# Approximate values from a learned model for real and hypothetical materials (not first-principles results)

1. Zn2Fe5CuBiPd2(100) surface in No. 38: ML-DFT (r2SCAN) vacuum work function 4.36 eV